Surrogate-model predictions

Task: estimate the surrogate r²SCAN+rVV10 result for cubic TbHg(100) on a cubic CsH(110) substrate (remark: this method failed a lab check: work of separation).
Answer: ideal work of separation 0.9 J/m²

Task: estimate the surrogate r²SCAN+rVV10 result for fcc Rh(110) on a tetragonal Ti₂N(110) substrate.
Answer: ideal work of separation 6.39 J/m²

Task: estimate the surrogate r²SCAN+rVV10 result for cubic LaPb₃(100) on an orthorhombic SrBi₂Ta₂O₉(100) substrate (remark: this method failed a lab check: work of separation).
Answer: ideal work of separation 1.83 J/m²

Task: estimate the surrogate r²SCAN+rVV10 result for Cu₃Au(111)/Al-terminated V₂AlC(0001) (211 MAX type) (remark: this method has passed no lab check, and failed one on pairs that react).
Answer: ideal work of separation 3.18 J/m²

Q: What does surrogate r²SCAN+rVV10 give for C2/m NbAs2(20-1) on Fm-3m Rh(111)?
A: The ideal work of separation is 3.51 J/m².

Task: estimate the surrogate r²SCAN+rVV10 result for Pm-3m Pd3Sn(100) on Pm-3m BaSnO3(110) (remark: this method failed a lab check: work of separation).
Answer: ideal work of separation 1.53 J/m²

Task: estimate the surrogate r²SCAN+rVV10 result for tetragonal TiSb₂(101) on a CsCl-type PrHg(111) substrate.
Answer: ideal work of separation 2.06 J/m²

Task: estimate the surrogate r²SCAN+rVV10 result for fcc Rh(110) on a trigonal Cs₂PtC₂(101̄0) substrate (remark: this method failed a lab check: work of separation).
Answer: ideal work of separation 0.8 J/m²

Q: What does surrogate r²SCAN+rVV10 give for CsCl-type NdHg(100) on a tetragonal TiH₂(101) substrate?
A: The ideal work of separation is 1.9 J/m².

Q: What does surrogate r²SCAN+rVV10 give for MoSi2-type TaNi₂(001) on an α-Pt₂Si(100) substrate?
A: The ideal work of separation is 3.87 J/m².

Task: estimate the surrogate r²SCAN+rVV10 result for Y(0001)/MoC(101̄1) (tungsten carbide type) (remark: this method has passed no lab check, and failed one on pairs that react).
Answer: ideal work of separation 3.37 J/m²

Task: estimate the surrogate r²SCAN+rVV10 result for tetragonal CrO₂(100) on a trigonal HfS₂(0001) substrate (remark: this method failed a lab check: work of separation).
Answer: ideal work of separation 0.4 J/m²

Task: estimate the surrogate r²SCAN+rVV10 result for Fm-3m Al(111) on Pm-3m LuPd(111).
Answer: ideal work of separation 2.57 J/m²

Q: What does surrogate r²SCAN+rVV10 give for Pbcn V2C(110) on Fd-3m MgCu2(100)?
A: The ideal work of separation is 3.67 J/m².

Task: estimate the surrogate r²SCAN+rVV10 result for orthorhombic Ag₃Sn(001) on a trigonal CaMg₂Bi₂(101̄1) substrate (remark: this method failed a lab check: work of separation).
Answer: ideal work of separation 0.75 J/m²

Task: estimate the surrogate r²SCAN+rVV10 result for orthorhombic PtSi(100) on a face-centered cubic Ni(110) substrate.
Answer: ideal work of separation 4.21 J/m²